These notes report only estimates from a machine-learned model of what the named methods would give, not calculations or measurements. Some random noise has been added.

The ML-estimated HSE06 result for the association energy (energy released on pairing, with all species neutral) of an adsorbed Ru atom directly beside Cu occupying one Te site in monolayer MoTe2 is 1.3 eV.
For the neutral-pair binding energy (positive when the pair is more stable than its separate neutral parts) for the Sr_Si substitutional defect in the first coordination shell of a single C interstitial in SiGe, ordered as zinc blende (the real alloy is random), the ML-estimated HSE06 value is 1.12 eV.
Here the segregation energy (best interface site versus semiconductor bulk, negative values favour pile-up) for the Zr5Ge3/Si(110) heterointerface hosting an interstitial Hf atom (remark: an idealized interface) is given by ML-estimated r2SCAN as -2.0 eV.
System: vanadium at an interstitial site immediately neighbouring an extra Al atom between lattice sites in germanium; functional: ML-estimated HSE06; complex binding energy (sum of the two neutral formation energies minus that of the neutral pair): 1.5 eV.
Result for a defect pair in hafnon, HfSiO4 with substitutional Ba on the Si site next to the Ag-on-Hf substitution, ML-estimated HSE06 level, binding energy (cost of moving the two defects far apart, all species neutral): 0.75 eV.
ML-estimated HSE06 predicts the pair dissociation energy (energy needed to split the neutral pair into isolated neutral defects) for the nearest-neighbour pair of a single As atom replacing Si and Ba on the Si sublattice in SiGe, ordered as zinc blende (the real alloy is random) to be 1.2 eV.
